Surrogate-model predictions

According to surrogate HSE06, the Li-Mg pair (Li_Si–Mg_Si) in alpha-quartz SiO₂ (P3₂21, no. 154) has an Eb (neutral defects, positive means attraction) of 3.93 eV. At the surrogate HSE06 level, the In-N pair (In_Si–N_C) in 4H-SiC shows an Eb (neutral defects, positive means attraction) of 3.93 eV. According to ML-estimated HSE06, interstitial Fe next to interstitial N in diamond cubic Si (Fd-3m) has an Eb (Fermi energy at mid-gap, positive means attraction) of 1.29 eV. At the estimated HSE06 level, a pair made of Hf-site Ag and vanadium in an interstitial position in monoclinic HfO₂ (P2₁/c, no. 14) shows an Eb ((Ag_Hf–vanadiumᵢ)′ formed from Ag_Hf′′′ + vanadiumᵢ••, positive means attraction) of 2.41 eV. According to estimated HSE06, P on Ge's site next to Te on Ge's site in diamond-cubic Ge (Fd-3m) has an Eb ((P_Ge–Te_Ge)• formed from P_Ge• + Te_Ge•• + 2 e⁻, positive means attraction) of 0.33 eV. According to ML-HSE06, the Co-Na pair (Coᵢ–Naᵢ) in w-AlN has an Eb ((Coᵢ–Naᵢ)′ formed from Coᵢ′ + Naᵢ• + e⁻, positive means attraction) of 1.15 eV. At the surrogate HSE06 level, the K-Mg pair (K_Zr–Mg_Zr) in monoclinic ZrO₂ shows an Eb ((K_Zr–Mg_Zr)× formed from K_Zr× + Mg_Zr×, positive means attraction) of 1.65 eV. At the ML-predicted HSE06 level, the Nb-Ti pair (Nb_Ga–Ti_Ga) in alpha-GaN shows an Eb ((Nb_Ga–Ti_Ga)••• formed from Nb_Ga•• + Ti_Ga•, positive means attraction) of -0.79 eV.